WBi2Re2Sc4N4 in R3, #146 | ML-r²SCAN | phonon-limited resistivity at 300 K: 56 μΩ cm
a-SiO2/a-HfO2 (oxide layer: 75% Ca + 25% Zr) | ML-r²SCAN (remark: a learned potential made the glass; this method failed a lab check; the HfO2 is largely crystalline) | threshold shift: -0.691 V
amorphous Mg0.54Ga0.31In0.15O1.23 | ML-r2SCAN+rVV10 (remark: a learned potential made the glass) | Young's modulus: 118 GPa
Mo2V5P5S15O15 in P21/m, #11 | ML-r2SCAN+U (remark: without LO-TO splitting) | highest zone-center phonon frequency: 1124 cm-1
Ca6Ga2N in Fm-3m | ML-r²SCAN | bulk modulus: 36.8 GPa
C22H22N4PrO4 in P-1, #2 | ML-HSE06 (remark: 4f levels left out) | predicted band gap: 3.58 eV
HgNa4Te3 in Cc, #9 | ML-r2SCAN+rVV10 | shear modulus: 7.6 GPa
GeSi2O6 in C2/c, #15, As replacing Ge, at the defect's most favorable μ limit | ML-r2SCAN with HSE06 band edges (remark: further charges may be stable) | formation energy with Fermi level in mid gap: 1.14 eV
P63/mmc PtSb(10-10) on P-3m1 CaMg2Bi2(0001) | ML-r2SCAN+rVV10 with HSE06 band edges (remark: this method failed a lab check) | electron barrier: 0.97 eV
amorphous Ga0.48Sn0.31In0.21O1.66 | ML-r²SCAN (remark: a learned potential made the glass) | static dielectric constant: 13.7
monolayer WS2 on Cu(111) | ML-r2SCAN+rVV10 with HSE06 band edges (remark: this method failed a lab check) | electron barrier: 0.56 eV
TlNaCs2Cl4 in P2/m, #10 | ML-HSE06 | predicted band gap: 4.59 eV
Ca2Si6Ag2AsP9 in P1, #1 | ML-r2SCAN+rVV10 (remark: without LO-TO splitting) | highest zone-center phonon frequency: 515 cm-1
K2PtCl4(001) [P4/mmm] deposited on TaON(100) [P21/c], coincidence cell 2 | ML-r2SCAN+rVV10 (remark: this method failed a lab check) | work of separation: 0.22 J/m²
Cu2SiAs2Au3 in P63/m, #176 | ML-r2SCAN+rVV10 | predicted band gap: 0.00 eV
Mo4FeNa5O16 in I41/a, #88, neutral O vacancy, under oxygen-rich conditions | ML-r²SCAN | formation energy: 4.05 eV
SnGeS3 in P21/c, #14, C replacing S | ML-HSE06 (remark: further charges may be stable) | transition level above valence band (0/-1): 0.58 eV
Sr2CaFeSe4 in P1 | ML-r2SCAN+rVV10 | mean electron effective mass: 8.5 m_e
In2ZnMgF10 in C2/c, #15 | ML-r²SCAN | hole mass: 5.8 m_e
LaScO3 gate dielectric on GaN | ML-r2SCAN with hybrid band edges (remark: a learned potential made the glass; this method failed a lab check) | electron barrier: 1.73 eV
Ca5N2Te2 in C2/m, #12 | ML-r²SCAN | hole mass: 0.95 m_e
CeNa2Br6 in P-1, #2 | ML-r2SCAN+rVV10 | hole mass: 3.9 m_e
GdIn2SbS6 in Fddd, Cd on Gd's site | ML-r2SCAN with HSE06 band edges (remark: further charges may be stable) | transition level above valence band (0/-1): 0.20 eV
monoclinic Ga2CaO4, Ca self-interstitial | ML-r2SCAN with HSE06 band edges (remark: further charges may be stable) | transition level above valence band (+1/0): 4.86 eV